Estimates from a network trained on simulations (not first-principles results)

ML-r2SCAN+rVV10 with HSE06 band edges run on Fm-3m KCl(100) on P-43m Cu3VSe4(100) finished: VBO (KCl relative to Cu3VSe4) = -2.65 eV
ML-r2SCAN+rVV10 with HSE06 band edges run on Pnnm CaCl2(010) on P3221 SiO2(10-11), fit 2 finished: VBO (CaCl2 relative to SiO2) = 1.51 eV
ML-r2SCAN+rVV10 with HSE06 band edges run on Cu3TaSe4(100)/BeO(10-10) heterointerface finished: VBO (Cu3TaSe4 relative to BeO) = 3.34 eV
ML-r2SCAN+rVV10 with HSE06 band edges run on Fm-3m LiI(110) on P-3m1 MgO2H2(0001) finished: VBO (LiI relative to MgO2H2) = 0.44 eV
ML-r2SCAN+rVV10 with HSE06 band edges run on AlGaAs2(001) [zincblende (100)]/Cs2ZrCl6(111) heterointerface finished: VBO (AlGaAs2 relative to Cs2ZrCl6) = 3.77 eV
ML-r2SCAN+rVV10 with HSE06 band edges run on AlAs(110)/K2Pt(110) heterointerface, lattice match 2 finished: VBO (AlAs relative to K2Pt) = 0.40 eV
ML-r2SCAN+rVV10 with HSE06 band edges run on MgH2(100)/CaHI(001) heterointerface finished: VBO (MgH2 relative to CaHI) = -0.55 eV
ML-r2SCAN+rVV10 with HSE06 band edges run on SnO2(101)/CuInSe2(110) heterointerface finished: VBO (SnO2 relative to CuInSe2) = -2.37 eV